ML estimates for real and hypothetical materials (not first-principles results).

crystal; functional; remark; work of separation (WoS) [J/m^2]
C2/c Cu6Sn5(110) on R-3m Ba3As2O8(01-12); ML-r2SCAN+rVV10; this method failed a lab check; 0.66
film of cubic VN(100) on rhombohedral LaCuO3(10-14); ML-r2SCAN+rVV10; this method failed a lab check; 3.17
film of hexagonal Co(10-10) on SiO2(101) [I-42d]; ML-r2SCAN+rVV10; this method failed a lab check; 2.14
film of fcc Pd(111) on cubic Si(100); ML-r2SCAN+rVV10; this method failed a lab check; 4.23
film of fcc Al(111) on orthorhombic ScAlN2(010) [wurtzite (10-10)]; ML-r2SCAN+rVV10; this method failed a lab check; 1.93
R-3m KPrS2(10-14) on R-3m RbHoS2(10-14), fit 2; ML-r2SCAN+rVV10; this method failed a lab check; 0.89
Pnma NiGe(101) on Pnma MoGe2(001); ML-r2SCAN+rVV10; this method failed a lab check; 3.22
film of orthorhombic PtSi(011) on tetragonal BaHI(001); ML-r2SCAN+rVV10; this method failed a lab check; 0.32
film of cubic BeS(110) on monoclinic NdSe2(100); ML-r2SCAN+rVV10; this method failed a lab check; 0.32
film of SiO2(100) [I-42d] on orthorhombic La3TaO7(001); ML-r2SCAN+rVV10; this method failed a lab check; 2.65
film of cubic FeSi(100) on fluorite CaF2(110); ML-r2SCAN+rVV10; this method failed a lab check; 0.81
film of trigonal SrMg2Bi2(0001) on cubic CuI(110), fit 2; ML-r2SCAN+rVV10; this method failed a lab check; 0.50
film of cubic LuNiSb(110) on cubic LaS(100); ML-r2SCAN+rVV10; this method failed a lab check; 1.47
film of hexagonal TiB2(10-12) on orthorhombic MoO3(100); ML-r2SCAN+rVV10; this method failed a lab check; 3.24
P21/m Zn3Mo2O9(001) on Fd-3m C(110); ML-r2SCAN+rVV10; this method failed a lab check; 1.22
film of cubic Nb3Sn(110) on monoclinic AlNbO4(001); ML-r2SCAN+rVV10; this method failed a lab check; 1.96
film of cubic PbTe(110) on rhombohedral CdCN2(01-12); ML-r2SCAN+rVV10; this method failed a lab check; 0.44
film of bcc Li(100) on emplectite BiCuS2(001); ML-r2SCAN+rVV10; this method failed a lab check; 2.24
R-3m RbLaO2(10-14) on I-4 Cu2ZnSnS4(001), fit 3; ML-r2SCAN+rVV10; this method failed a lab check; 1.16
film of C15 ZrW2(111) on tetragonal CdSnAs2(100); ML-r2SCAN+rVV10; this method failed a lab check; 3.41
film of cubic Ar(100) on δ-Ni2Si(100); ML-r2SCAN+rVV10; this method failed a lab check; 0.24
I4/mmm In(101) on F-43m AlSb(110); ML-r2SCAN+rVV10; this method failed a lab check; 0.73
film of C49 ZrSi2(021) on cubic BaMoO3(100); ML-r2SCAN+rVV10; this method failed a lab check; 1.89
film of rhombohedral Pd20Te7(11-20) on trigonal CaI2(0001); ML-r2SCAN+rVV10; this method failed a lab check; 0.38